Estimated by a model fitted to DFT

When a carbon interstitial defect paired with a fluorine interstitial defect in monoclinic zirconia in P21/c is calculated with estimated DFT-HSE06, the binding energy (positive if they attract) (C_i(0) + F_i(-1) → C_i–F_i(-1)) is 0.55 eV.
When a sulfur-for-carbon substitution paired with a copper interstitial defect in beta-silicon carbide is calculated with estimated DFT-HSE06, the binding energy (positive if they attract) (S_C(+2) + Cu_i(+1) → S_C–Cu_i(+3)) is -0.9 eV.
We ran ML-DFT-HSE06 on a zirconium-for-hafnium substitution paired with a manganese interstitial defect in polar orthorhombic hafnium oxide in Pca21 and found that its binding energy (positive if they attract) (Fermi level at the conduction band's bottom) is -0.05 eV.
We ran ML-predicted DFT-HSE06 on a hafnium-for-aluminum substitution paired with a rhenium-for-aluminum substitution in α-alumina (remark: shallow levels aren't counted) and found that its transition level above valence band (+1/0) is 5.68 eV.
When an aluminum-for-silicon substitution paired with a lithium interstitial defect in α-quartz silica in P3221 is calculated with ML-DFT-HSE06, the binding energy (positive if they attract) (Fermi level at the conduction band's bottom) is -0.27 eV.
We ran estimated DFT-r2SCAN on migration of the sulfur interstitial in rock-salt magnesium oxide (doubly negative) and found that its migration barrier is 1.66 eV.
We ran ML-estimated DFT-r2SCAN on migration of the yttrium interstitial in hexagonal boron nitride (triply positive) and found that its migration barrier is 0.82 eV.
We ran ML-predicted DFT-HSE06 on a beryllium interstitial defect paired with a potassium interstitial defect in hexagonal gallium nitride (remark: shallow levels aren't counted) and found that its transition level above valence band (+3/+1) is 2.89 eV.
We ran ML-DFT-HSE06 on a scandium-for-titanium substitution paired with a copper interstitial defect in anatase (titanium dioxide) (remark: shallow levels aren't counted) and found that its transition level above valence band (+2/+1) is 0.78 eV.
When a bromine-for-oxygen substitution paired with an oxygen-site vacancy in zircon-type ZrSiO4 is calculated with estimated DFT-HSE06, the binding energy (positive if they attract) (Br_O(+1) + v_O(+2) → Br_O–v_O(+3)) is 0.21 eV.